Please note that all values here are machine-learned estimates of the indicated method's results, not actual calculations or measurements. Some random noise has been added.

For an interface between WB and Si (110) containing one Mo atom in an interstitial position (remark: an idealized interface), the segregation energy (dopant energy at the best interface site minus that inside the semiconductor) at the ML-predicted r2SCAN level of theory is about -2.3 eV.
For the work of separation of an interface holding O at 13.7 atoms per nm² between Pd (001) and C-terminated WC (0001) (tungsten carbide structure) (remark: not checked against measurements), ML-predicted r2SCAN yields 0.83 J m⁻².
Here the interfacial segregation energy (energy at the preferred interface site, taking the semiconductor interior as zero) for a-AlLaO3 on Ge (100) with one C atom in an interstitial position at the interface (remark: an idealized interface; a learned potential made the glass) is given by ML-predicted r2SCAN as about -1.1 eV.
[ML-predicted r2SCAN] The solute segregation energy (energy with the dopant at its preferred interface site less that with it in the semiconductor) for Ga at a site normally held by Si sitting between the a-La0.9Ga0.1O1.5 film and the SiGe (100) surface (remark: an idealized interface; a learned potential made the glass) is 0.0 eV.
